# Estimates from a network trained on simulations

crystal	space group	theory	estimated band gap [eV]
Ti5MnIr4	P4/mmm	ML-DFT (r2SCAN)	0.00